Estimated by a model fitted to DFT

At the estimated r2SCAN+rVV10 level, hexagonal MoN(10-10) covered by cubic Fe3O4(100) shows an ideal work of separation (W_sep) of 2.56 J/m². According to estimated r2SCAN+rVV10, Fm-3m Th(111) on I4/mmm Mn2Au(110) has an ideal work of separation (W_sep) of 2.62 J/m².